Estimates for ideal, clean interfaces

1. Fd-3m LaPt2(111)/P4/mmm CuAu(101) interface: surrogate r2SCAN+rVV10 work of separation 2.67 J/m²
2. Pm-3n V3Sb(110)/Pnnm Ti2Se(100) interface: surrogate r2SCAN+rVV10 work of separation 4.34 J/m²